A fitted model's guesses for possibly hypothetical materials (not calculations).

monoclinic lithium trivanadate (P2_1/m) by ML-DFT-r2SCAN -> zero point energy 77 meV/atom
orthorhombic FeAs2O (Pmc2_1) by ML-r²SCAN+rVV10 -> zero point energy 41 meV/atom
HfSn (P4/nmm) by ML-DFT-r2SCAN -> zero point energy 22 meV/atom
monoclinic niobium oxide diiodide (C2) by ML-r²SCAN+rVV10 -> zero point energy 36 meV/atom
tetragonal Ag2InGaSe4 (I-4) by ML-r²SCAN+rVV10 -> zero point energy 24 meV/atom
orthorhombic Mg2(SeO3)I2 (Pnma) by ML-DFT-r2SCAN -> zero point energy 52 meV/atom
rhombohedral PbCo2(PO4)2 (R-3) by ML-r²SCAN+U -> zero point energy 83 meV/atom
monoclinic VSO4 (P2_1/c) by ML-r²SCAN+U+rVV10 -> zero point energy 91 meV/atom